Surrogate-model predictions

cubic ScPt3(100) grown on cubic Co2FeSi(111); surrogate r2SCAN+rVV10; work of separation W_sep 4.39 J/m²
rhombohedral Ti8C5(01-12) grown on monoclinic Ni3Sn4(001); surrogate r2SCAN+rVV10; work of separation W_sep 2.34 J/m²
Pm-3n V3Sn(100) on I4/mmm In(001); surrogate r2SCAN+rVV10; work of separation W_sep 2.11 J/m²
tetragonal Ti5Se4(100) grown on monoclinic TiS3(10-1); surrogate r2SCAN+rVV10 (remark: this method failed a lab check: work of separation); work of separation W_sep 0.76 J/m²
cubic ScAl3(100) grown on cubic ErAs(100); surrogate r2SCAN+rVV10; work of separation W_sep 1.78 J/m²
cubic NdCd(100) grown on cubic Pt(111); surrogate r2SCAN+rVV10; work of separation W_sep 4.55 J/m²
cubic PdGa(100) grown on cubic Rb2SnCl6(100); surrogate r2SCAN+rVV10 (remark: this method failed a lab check: work of separation); work of separation W_sep 0.31 J/m²
Fm-3m Pt(110) on Pmmn RuB2(110); surrogate r2SCAN+rVV10; work of separation W_sep 4.5 J/m²
hexagonal SrPd5(0001) grown on cubic Fe4N(100); surrogate r2SCAN+rVV10; work of separation W_sep 4.67 J/m²
P63/mcm Nb5N6(10-12) on Fm-3m Au(110); surrogate r2SCAN+rVV10; work of separation W_sep 1.89 J/m²
tetragonal MoO2(101) grown on orthorhombic Cu3Sn(100); surrogate r2SCAN+rVV10; work of separation W_sep 1.55 J/m²
Ca(111) on B-ended NbB2(0001) (aluminium diboride structure); surrogate r2SCAN+rVV10 (remark: this method has passed no lab check, and failed one on pairs that react); work of separation W_sep 3.19 J/m²
Tl(0001) on NbO(110); surrogate r2SCAN+rVV10 (remark: this method has passed no lab check, and failed one on pairs that react); work of separation W_sep 1.69 J/m²
hexagonal Zr5Si3(10-10) grown on orthorhombic BiInO3(100); surrogate r2SCAN+rVV10 (remark: this method failed a lab check: work of separation); work of separation W_sep 3.79 J/m²
cubic TiN(100) grown on orthorhombic Ba3P4(100); surrogate r2SCAN+rVV10 (remark: this method failed a lab check: work of separation); work of separation W_sep 0.73 J/m²
I4/mmm NbPd3(001) on P213 FeSi(100); surrogate r2SCAN+rVV10 (remark: this method failed a lab check: work of separation); work of separation W_sep 4.62 J/m²
P63/mmc Ti(10-11) on I4/mmm RbAgO(110); surrogate r2SCAN+rVV10 (remark: this method failed a lab check: work of separation); work of separation W_sep 2.93 J/m²
hexagonal Cd(0001) grown on cubic Ti3AlN(111); surrogate r2SCAN+rVV10; work of separation W_sep 2.2 J/m²
tetragonal Hf5Te4(110) grown on orthorhombic TiSi(110); surrogate r2SCAN+rVV10; work of separation W_sep 1.4 J/m²
orthorhombic NiB(010) grown on rhombohedral SnSb2Te4(0001); surrogate r2SCAN+rVV10 (remark: this method failed a lab check: work of separation); work of separation W_sep 0.88 J/m²
hexagonal MoP(0001) grown on cubic Na2Se(110); surrogate r2SCAN+rVV10 (remark: this method failed a lab check: work of separation); work of separation W_sep 1.31 J/m²
tetragonal CdGeAs2(110) grown on tetragonal ZnSnAs2(110); surrogate r2SCAN+rVV10; work of separation W_sep 1.47 J/m²
cubic MgCu2(111) grown on cubic Rb2O(111); surrogate r2SCAN+rVV10 (remark: this method failed a lab check: work of separation); work of separation W_sep 1.39 J/m²
cubic Pd3Sn(100) grown on tetragonal BaTe3(001); surrogate r2SCAN+rVV10 (remark: this method failed a lab check: work of separation); work of separation W_sep 1.93 J/m²